Predictions of a model fitted to DFT

At the ML-r2SCAN+U level, EuYPS4 (#142) shows a Curie–Weiss θ of 3 K.
At the ML-r2SCAN level, LaAg9Zn3 (C2/m) shows a cohesive energy of 2.75 eV/atom.